Neither calculated nor measured, every value below is a machine-learned model's estimate of what the named method would find. Some random noise has been added.

Estimated r²SCAN segregation energy (dopant energy at the best interface site minus that inside the semiconductor) for one hydrogen atom in an interstitial position in the interfacial region of Ni3B/Si (110) (remark: an idealized interface): -1.4 eV.
When a single boron atom replacing W and sulfur occupying one Se site on neighbouring sites in 1L-WSe2 is treated with estimated HSE, the pair stabilization energy (energy saved by combining two neutral defects into a neutral complex) is 0.4 eV.
This section concerns interstitial oxygen at the Rh/Ge (110) interface (remark: an idealized interface), whose dopant segregation energy (best interface site relative to the semiconductor interior, negative if the interface is preferred) in estimated r²SCAN is -0.4 eV.
In estimated r²SCAN, the bulk-to-interface transfer energy (dopant energy at the best interface site minus that in the semiconductor) associated with the Au_i defect at the interface of Ge (110) with an overlayer of Zr5Si3 (remark: an idealized interface) is -2.61 eV.
If you need the association energy (neutral pair from neutral constituents, isolated defects minus complex) for a defect pair of the tantalum interstitial and the ruthenium interstitial in hexagonal lanthanum(III) oxide (P-3m1, no. 164), estimated HSE gives 1.4 eV.
For the work of separation (relaxed, with the impurity staying on whichever surface gives the lower energy) for Ir (001) on Nb2C (01-11) with 1.1e15 nitrogen atoms per square centimetre between them (remark: this method has passed no lab check, and failed one on pairs that react), the estimated r2SCAN+rVV10 value is about 2.5 J/m2.
Modelling interstitial hafnium at the interface between TaB (relaxed from COD 2310099) and SiGe (110) (remark: an idealized interface) with estimated r²SCAN, one finds that the segregation energy (final minus initial energy as the dopant leaves the semiconductor interior for the best interface site) is -2.9 eV.
Within estimated HSE, the cluster binding energy (isolated neutral vacancy and dopants minus the neutral cluster) for the vacancy-dopant cluster AlBi3V in Ge (germanium) comes to 5.0 eV.
For WNi4 on Si (111) with substitutional gallium at the interface (remark: an idealized interface), the solute segregation energy (energy with the dopant at its preferred interface site less that with it in the semiconductor) expected from estimated r²SCAN is -0.6 eV.
The estimated r²SCAN number for the relaxed separation work (lower of the values for leaving the impurity on the film or on the substrate) of Re (0001) bonded to Pb-ended PbTiO3 (100) with chromium at a dose of 1.1e15 cm^-2 in between (remark: not checked against measurements) is 2.2 J/m2.
Note that the estimated HSE binding energy (neutral pair from neutral constituents, positive = bound) for a complex of an yttrium substitutional on silicon and a sodium substitutional on silicon in alpha-quartz silica (P3$_{2}$21, no. 154) is 3.9 eV.
Note on a single nickel interstitial at the plane of contact between Pt3Si and Ge (100) (remark: an idealized interface): segregation energy with estimated r²SCAN is -1.8 eV.
Estimated r2SCAN+rVV10 predicts the relaxed separation energy per unit area for a film of Sn (100) on CeO2 (111) with chlorine at a dose of 9.6e14 cm^-2 at the interface (remark: this method failed a lab check: a work of adhesion's change between two substrates) to be 0.5 J/m2.
The estimated HSE data give the binding energy (positive if they attract) (between neutral defects) for Ni on Si's site next to interstitial N in diamond cubic Si (Fd-3m) as 1.21 eV.
In the case of a substitutional magnesium atom in the interfacial region of Lu3Si5/Ge (111) (remark: an idealized interface), the segregation energy per dopant atom from estimated r²SCAN is about -2.1 eV.
The short answer is that the estimated r²SCAN energy of segregation (dopant at the optimal interface site minus dopant in the semiconductor) for an extra aluminum atom between lattice sites where NiAl (CsCl type) meets Ge (110) (remark: an idealized interface) is -2.6 eV.
